Machine-learning estimates for possibly hypothetical materials.

- C6H16F2N4O2 (P1): ML-r2SCAN and r2SCAN+rVV10 static εr 3.9
- ordered SrCd2.5Hg1.5S5 (P1): ML-DFT (r2SCAN) static εr 14
- CaAg2ZnF8 (P-1): ML-DFT (r2SCAN) static εr 8
- BiVO3 (R3): ML-r2SCAN+U and HSE06 static εr 37
- ordered Hf0.25Zr0.75SiS4 (R3): ML-r2SCAN+rVV10 and PBEsol+U static εr 12
- CuTeF7 (Imma): ML-r2SCAN and HSE06 static εr 5.5
- CdAl4S7 (Pmn21): ML-r2SCAN and r2SCAN+rVV10 static εr 7
- MgAl2N2 (P63/mmc): ML-DFT (r2SCAN) static εr 14
- Na3Sc2CuPb2O11 (Pca21): ML-r2SCAN+rVV10 static εr 17
- SrCaSc2O5 (Pnma): ML-hybrid DFT (HSE06) static εr 21
- Ba2ZnO3 (C2/c): ML-r2SCAN0 static εr 17
- BiZn2NbO6 (Cmce): ML-DFT (r2SCAN) static εr 24
- PrAgTe2 (P-421m): ML-r2SCAN and r2SCAN+rVV10 static εr 18
- BaF2 (Pnma): ML-DFT (r2SCAN) static εr 11
- Na2YbBiO6 (R-3): ML-r2SCAN and PBEsol+U static εr 15
- BaCaB2O5 (C2): ML-DFT (r2SCAN) static εr 9
- BiZnNbO6 (P-421m): ML-r2SCANh static εr 40
- NaLaSiS4 (P21): ML-DFT (r2SCAN) static εr 12
- Li7P3S11 (P-1): ML-r2SCAN and HSE06 static εr 7
- Cu2Hf2O5 (C2/m): ML-r2SCANh static εr 13
- Ra(SCN)F (P21/m): ML-r2SCANh static εr 7
- SrPdTeO6 (P312): ML-DFT (r2SCAN) static εr 10
- VZnNiHgTeO8 (P-1): ML-r2SCAN and HSE06 static εr 11
- Sn2Si2O7 (P-1): ML-r2SCAN and HSE06 static εr 12
- La6IrO12 (R-3): ML-r2SCAN and HSE06 static εr 22
- Cs2MgFe(CS)6 (Fm-3m): ML-DFT (r2SCAN) static εr 9
- NaErSe2 (R-3m): ML-DFT (r2SCAN) static εr 13
- Ag2Mg2SiO5 (I4/mcm): ML-r2SCAN and HSE06 static εr 10
- MgZrZnSnO6 (Pbca): ML-hybrid DFT (HSE06) static εr 16
- PdMnVO4 (Cmcm): ML-r2SCAN+U and HSE06 static εr 13
- ordered Mg0.75Cd0.25Se (Pmn21): ML-r2SCANh static εr 7
- ordered SnSe1.5S0.5 (R-3m): ML-r2SCAN and PBEsol+U static εr 16